1. K$_{2}$ZrI$_{6}$ in P$\bar{3}$1m: ML-r2SCAN+SOC spin splitting of the conduction band 0.0 meV